Estimated by a model fitted to DFT

Q: What does surrogate HSE06 hybrid DFT give for Hf on Ga's site next to Zn on Ga's site in zinc-blende GaSb [F-43m]?
A: The Eb (positive = bound) for neutral pair from neutral constituents is 1.01 eV.

Task: estimate the estimated HSE06 hybrid DFT result for a complex of niobium on the hafnium site and iron on the hafnium site in monoclinic HfO₂ (remark: shallow levels aren't counted).
Answer: (0/−) thermodynamic transition level above the valence band edge 3.05 eV